Values estimated by a neural network for known or invented materials (not simulated directly)

Compound  Space group  Functional  Formation enthalpy [eV/atom]
calcium sulfoaluminate (Ca₄Al₆O₁₂(SO₄))  I4̄3m  ML-r2SCAN meta-GGA  -3.14